ML estimates for known or invented materials

ML-r²SCAN+rVV10 predicts that Pm-3m TlBr(110) on R-3m Th3N4(0001) (remark: this method failed a lab check) has a work of separation of 0.58 J/m².
ML-r²SCAN+rVV10 gives the TaN-terminated ε-Fe2N-structured Ta₂N(101̄1)–Pd(001) interface (remark: this method failed a lab check) a work of separation of 3.69 J/m².
ML-r²SCAN+rVV10 predicts that amorphous GeSbS (atomic ratio Ge:Sb:S = 61:21:18) (remark: a learned potential made the glass) has a density of 5.00 g/cm³.
ML-r2SCAN meta-GGA predicts that amorphous FeNbBP (atomic ratio Fe:Nb:B:P = 62:7:25:6) (remark: a learned potential made the glass) has a formation energy of -0.07 eV/atom.